Machine-learning estimates for materials that may not exist.

Compound & Functional & Remark & Work of separation [J/m²] \\
\hline
BL SrBi₂O₄ & ML-r2SCAN+rVV10 & this method failed a lab check & 0.353 \\
bilayer YAuBr & ML-r2SCAN+rVV10 & this method failed a lab check & 0.254 \\
BL MnAs₂Te₄ & ML-r2SCAN+rVV10 & this method failed a lab check & 0.332 \\
bilayer Zr5P2Te4 & ML-r2SCAN+rVV10 & this method failed a lab check & 0.381 \\
BL LuI(OH)₂ & ML-r2SCAN+rVV10 & this method failed a lab check & 0.650 \\
BL Co₃Se₄ & ML-r2SCAN+rVV10 & this method failed a lab check & 0.461 \\
BL FeO(OH) & ML-r2SCAN+rVV10 & this method failed a lab check & 0.912 \\
BL TaRuSe₄ & ML-r2SCAN+rVV10 & this method failed a lab check & 0.360 \\
BL CrAsS₄ & ML-r2SCAN+rVV10 & this method failed a lab check & 0.263 \\
BL PbSe₂ & ML-r2SCAN+rVV10 & this method failed a lab check & 0.336 \\
BL GeGaP₂Se₆ & ML-r2SCAN+rVV10 & this method failed a lab check & 0.265 \\
2L-HfCl₃ (SG 151) & ML-r2SCAN+rVV10 & this method failed a lab check & 0.199 \\
BL La₂I₅ & ML-r2SCAN+rVV10 & this method failed a lab check & 0.222 \\
BL VCo₂S₂ & ML-r2SCAN+rVV10 & this method failed a lab check & 0.399 \\
BL Y₂TeSe₂ & ML-r2SCAN+rVV10 & this method failed a lab check & 0.269 \\
BL ZrS₂Br₂ & ML-r2SCAN+rVV10 & this method failed a lab check & 0.219 \\
BL Ta₂Te & ML-r2SCAN+rVV10 & this method failed a lab check & 0.524 \\
BL Zr₂PTe₂ & ML-r2SCAN+rVV10 & this method failed a lab check & 0.361 \\
BL Sr₃Fe₂O₅I₂ & ML-r2SCAN+rVV10 & this method failed a lab check & 0.292 \\
BL PSe₂ & ML-r2SCAN+rVV10 & this method failed a lab check & 0.276 \\
BL BaBiSe₂F & ML-r2SCAN+rVV10 & this method failed a lab check & 0.324 \\
BL Zn₂In₂S₅ & ML-r2SCAN+rVV10 & this method failed a lab check & 0.521 \\
BL ZrTeSe₄ & ML-r2SCAN+rVV10 & this method failed a lab check & 0.274 \\
BL TaMn₂Te₃ & ML-r2SCAN+rVV10 & this method failed a lab check & 0.333 \\
2L-TiCl₃ (SG 151) & ML-r2SCAN+rVV10 & this method failed a lab check & 0.187 \\
BL Bi₂S₃ & ML-r2SCAN+rVV10 & this method failed a lab check & 0.271 \\
BL SrHBr & ML-r2SCAN+rVV10 & this method failed a lab check & 0.320 \\
BL ZrPdS₄ & ML-r2SCAN+rVV10 & this method failed a lab check & 0.314 \\
BL AlTe & ML-r2SCAN+rVV10 & this method failed a lab check & 0.215 \\
BL VCl₃ & ML-r2SCAN+rVV10 & this method failed a lab check & 0.199 \\
BL HfNBr & ML-r2SCAN+rVV10 & this method failed a lab check & 0.254 \\
BL W₂Te & ML-r2SCAN+rVV10 & this method failed a lab check & 0.413 \\